Estimates for ideal, clean interfaces

| formula | functional | work per unit area to separate the interface into two free surfaces [J/m²] |
|---|---|---|
| V₆Si₅(110) (Ibam) on a NbIr(101) (P4/mmm) substrate | ML-predicted r2SCAN+rVV10 | 4.37 |